These calculated values have been blurred a little, so none is exact

crystal  symmetry  system  method  remark  result
o-HfO2  Pca21  complex of interstitial O and interstitial O  approximate HSE06  -  pair binding energy at total charge -2 0.03 eV
α-Al2O3  -  nearest-neighbor pair of C on the Al site and a C_Al substitution  approximate HSE06  -  transition level above valence band (+4/+3) 0.16 eV
wurtzite GaN  P63mc  nearest-neighbor pair of scandium replacing a gallium atom and iron in place of one gallium atom  approximate HSE06  -  binding energy (positive if they attract) (Fermi level at the conduction band's bottom) 0.28 eV
alpha-quartz SiO2  P3221  Hf on the Si site paired with a missing O atom  approximate HSE06  -  binding energy in the neutral charge state -0.11 eV
c-In2O3  -  Ti substituting for In paired with Zn occupying one In site at nearest-neighbour distance  approximate HSE06  -  energy gain upon Ti_In(+1) + Zn_In(0) → Ti_In–Zn_In(+1) -0.28 eV
β-Ga2O3  -  Si in place of one Ga atom next to a Si_Ga substitution  approximate HSE06  -  equilibrium binding energy at the conduction band's bottom -0.81 eV
4H-SiC  P63mc  Be at a site normally held by Si in the first coordination shell of Ge occupying one Si site  approximate HSE06  -  defect-pair binding energy for Be_Si(0) + Ge_Si(0) → Be_Si–Ge_Si(0) -0.24 eV
wurtzite AlN  -  Zr occupying one Al site and one Zr atom in place of a host Al atom on neighbouring sites  approximate HSE06  -  transition level above valence band (0/-1) 4.78 eV
Hf0.5Zr0.5O2 in hafnia's polar orthorhombic form, with Hf and Zr in alternate (001) planes  -  Ta-on-Hf substitution next to a single Mg atom replacing Hf  approximate HSE06  some electrons of Mg_Hf–Ta_Hf(-5) may be the host's own; Mg_Hf–Ta_Hf(-5) may not be converged; some electrons of Ta_Hf(-3) may be the host's own  binding energy for Mg_Hf(-2) + Ta_Hf(-3) → Mg_Hf–Ta_Hf(-5) -0.66 eV
monoclinic ZrO2  -  F on O's site next to Y on Zr's site  approximate HSE06  -  neutral binding energy 4.74 eV